compound  method  n-SBH [eV]
film of Pb(111) on SrHfO3(001)  ML-r2SCAN+rVV10 with HSE06 band edges  2.07
film of AgMg(110) on rutile-type TiO2(110)  ML-r2SCAN+rVV10 with HSE06 band edges  0.40
film of Ni(001) on Ca-ended CaZrO3(010)  ML-r2SCAN+rVV10 with HSE06 band edges  2.06
film of Ce(001) on CaF2(110)  ML-r2SCAN+rVV10 with HSE06 band edges  2.33
Cr(110) on La-ended La2SiO5(010) (X1 oxyorthosilicate structure)  ML-r2SCAN+rVV10 with HSE06 band edges  1.93
film of Cd(0001) on CdF2(110)  ML-r2SCAN+rVV10 with HSE06 band edges  0.47
film of TiAl(101) on quartz-type SiO2(0001)  ML-r2SCAN+rVV10 with HSE06 band edges  2.26
film of Cd(0001) on LiYF4(101)  ML-r2SCAN+rVV10 with HSE06 band edges  3.69
film of Co(0001) on Hf-ended SrHfO3(010)  ML-r2SCAN+rVV10 with HSE06 band edges  2.58
film of Cu(111) on α-cristobalite-type SiO2(001)  ML-r2SCAN+rVV10 with HSE06 band edges  3.45
Hf(0001) on AlF3(01−12) (rhombohedral trifluoride structure)  ML-r2SCAN+rVV10 with HSE06 band edges  2.77
CuAu(101) on Li2SiO3(100) (lithium metasilicate structure)  ML-r2SCAN+rVV10 with HSE06 band edges  3.85